# ML estimates for materials that may not exist

ML-DFT (r2SCAN) run on Zr₆ScN₄ (#194) finished: predicted band-gap energy = 0.00 eV
ML-r²SCAN+rVV10 run on Zr₄InTe₅ (#65) finished: ΔHf = -0.89 eV/atom